Calculated results with some random noise added

Task: estimate the approximate HSE06 result for a nearest-neighbor pair of a missing Zr atom and Ti substituting for Zr in monoclinic ZrO2 (space group P21/c) (remark: the host may rearrange around Ti_Zr–v_Zr(0); the host may rearrange around Ti_Zr–v_Zr(-2); Ti_Zr–v_Zr can rearrange into a lower defect).
Answer: 0/-2 ionization level above the VBM 1.78 eV